Surrogate-model predictions for known or invented materials.

Crystal, Space group, Theory, Electronic permittivity
sodium manganese aluminum sulfide (NaMnAlS₃), Cm, ML-r2SCAN and HSE06, 4.1